Task: estimate the ML-r2SCAN+rVV10 result for amorphous Cr86Hf14 oxide (remark: a learned potential made the glass).
Answer: energy of formation from the elements -2.28 eV atom⁻¹

Task: estimate the ML-r2SCAN+rVV10 result for amorphous In$_{13.8}$Sn$_{12.5}$W$_{4.8}$Ga$_{3.5}$O$_{65.4}$ (remark: a learned potential made the glass).
Answer: energy of formation from the elements -1.87 eV atom⁻¹

Q: What does ML-r²SCAN give for amorphous CuNiNbP (atomic ratio Cu:Ni:Nb:P = 44:20:17:19) (remark: a learned potential made the glass)?
A: The energy of formation from the elements is -0.23 eV atom⁻¹.

Q: What does ML-r²SCAN give for amorphous Ge59Si26N15 (remark: a learned potential made the glass)?
A: The energy of formation from the elements is 0.05 eV atom⁻¹.

Task: estimate the ML-r2SCAN+rVV10 result for amorphous Ge44Se28S28 (remark: a learned potential made the glass).
Answer: energy of formation from the elements -0.18 eV atom⁻¹

Task: estimate the ML-r2SCAN+rVV10 result for amorphous Ag$_3$Te$_7$ (remark: a learned potential made the glass).
Answer: energy of formation from the elements 0.04 eV atom⁻¹

Q: What does ML-r2SCAN+rVV10 give for amorphous In$_{29.7}$Mg$_{5.7}$Ga$_{3.3}$Sn$_2$O$_{59.3}$ (remark: a learned potential made the glass)?
A: The energy of formation from the elements is -1.92 eV atom⁻¹.

Q: What does ML-r²SCAN give for amorphous Ni78Ti14Zr8 (remark: a learned potential made the glass)?
A: The energy of formation from the elements is -0.23 eV atom⁻¹.

Task: estimate the ML-r2SCAN+rVV10 result for amorphous Al$_{13.5}$Zr$_{12.5}$Ge$_{9.6}$O$_{64.4}$ (remark: a learned potential made the glass).
Answer: energy of formation from the elements -2.95 eV atom⁻¹

Q: What does ML-r2SCAN+rVV10 give for amorphous Hf51Y49 oxide (remark: a learned potential made the glass)?
A: The energy of formation from the elements is -3.77 eV atom⁻¹.

Q: What does ML-r2SCAN+rVV10 give for amorphous AlBaNb (atomic ratio Al:Ba:Nb = 54:38:8) (remark: a learned potential made the glass)?
A: The energy of formation from the elements is -0.16 eV atom⁻¹.

Task: estimate the ML-r2SCAN+rVV10 result for amorphous B47N46H7 at 2.595 g/cm³ (remark: a learned potential made the glass).
Answer: energy of formation from the elements -0.88 eV atom⁻¹

Task: estimate the ML-r2SCAN+rVV10 result for amorphous Hf$_{17.1}$Al$_{17.1}$Mg$_3$O$_{62.8}$ (remark: a learned potential made the glass).
Answer: energy of formation from the elements -3.47 eV atom⁻¹

Task: estimate the ML-r2SCAN+rVV10 result for amorphous Hf$_{18}$Sn$_{12.3}$Si$_3$O$_{66.7}$ (remark: a learned potential made the glass).
Answer: energy of formation from the elements -2.89 eV atom⁻¹

Task: estimate the ML-r²SCAN result for amorphous CoNiWTa (atomic ratio Co:Ni:W:Ta = 40:22:21:17) (remark: a learned potential made the glass).
Answer: energy of formation from the elements 0.12 eV atom⁻¹

Task: estimate the ML-r2SCAN+rVV10 result for amorphous In48Zn46Ga6 oxide (remark: a learned potential made the glass).
Answer: energy of formation from the elements -1.69 eV atom⁻¹

Task: estimate the ML-r2SCAN+rVV10 result for amorphous AsSbTe (atomic ratio As:Sb:Te = 18:49:33) (remark: a learned potential made the glass).
Answer: energy of formation from the elements 0.07 eV atom⁻¹

Q: What does ML-r2SCAN+rVV10 give for amorphous SnSiTeS (atomic ratio Sn:Si:Te:S = 6:41:26:27) (remark: a learned potential made the glass)?
A: The energy of formation from the elements is -0.20 eV atom⁻¹.

Q: What does ML-r²SCAN give for amorphous Cu68Mo20C12 (remark: a learned potential made the glass)?
A: The energy of formation from the elements is 0.26 eV atom⁻¹.

Q: What does ML-r2SCAN+rVV10 give for amorphous C88Bi12 oxide (remark: a learned potential made the glass)?
A: The energy of formation from the elements is -1.96 eV atom⁻¹.

Q: What does ML-r2SCAN+rVV10 give for amorphous YCH (atomic ratio Y:C:H = 27:52:21, 1.773 g/cc) (remark: a learned potential made the glass)?
A: The energy of formation from the elements is -0.31 eV atom⁻¹.

Task: estimate the ML-r2SCAN+rVV10 result for amorphous GeSbTeSe (atomic ratio Ge:Sb:Te:Se = 42:20:30:8) (remark: a learned potential made the glass).
Answer: energy of formation from the elements 0.07 eV atom⁻¹

Task: estimate the ML-r2SCAN+rVV10 result for amorphous Si80Sc20 oxynitride with 19% N (remark: a learned potential made the glass).
Answer: energy of formation from the elements -2.70 eV atom⁻¹

Task: estimate the ML-r2SCAN+rVV10 result for amorphous W$_{20.4}$Si$_{6.1}$O$_{73.5}$ (remark: a learned potential made the glass).
Answer: energy of formation from the elements -2.35 eV atom⁻¹

Q: What does ML-r²SCAN give for amorphous CoMg (atomic ratio Co:Mg = 71:29) (remark: a learned potential made the glass)?
A: The energy of formation from the elements is 0.10 eV atom⁻¹.

Task: estimate the ML-r2SCAN+rVV10 result for amorphous Si$_{28.2}$Sr$_{11.5}$O$_{44.6}$N$_{15.7}$ (remark: a learned potential made the glass).
Answer: energy of formation from the elements -2.58 eV atom⁻¹

Q: What does ML-r2SCAN+rVV10 give for amorphous Si$_{30.1}$Al$_{2.7}$Sr$_{1.4}$O$_{65.8}$ (remark: a learned potential made the glass)?
A: The energy of formation from the elements is -3.00 eV atom⁻¹.

Q: What does ML-r2SCAN+rVV10 give for amorphous Zr61Mg25Ba14 oxide (remark: a learned potential made the glass)?
A: The energy of formation from the elements is -3.47 eV atom⁻¹.

Task: estimate the ML-r²SCAN result for amorphous ZrAuLaCu (atomic ratio Zr:Au:La:Cu = 57:26:11:6) (remark: a learned potential made the glass).
Answer: energy of formation from the elements -0.29 eV atom⁻¹

Q: What does ML-r2SCAN+rVV10 give for amorphous Ba$_{18.2}$Bi$_{16}$Zr$_{10.2}$O$_{41.7}$N$_{13.9}$ (remark: a learned potential made the glass)?
A: The energy of formation from the elements is -2.21 eV atom⁻¹.

Task: estimate the ML-r2SCAN+rVV10 result for amorphous Si$_{29.7}$Ta$_{6.5}$O$_{40.2}$N$_{23.6}$ (remark: a learned potential made the glass).
Answer: energy of formation from the elements -2.17 eV atom⁻¹

Q: What does ML-r2SCAN+rVV10 give for amorphous Sr81B19 oxide (remark: a learned potential made the glass)?
A: The energy of formation from the elements is -2.96 eV atom⁻¹.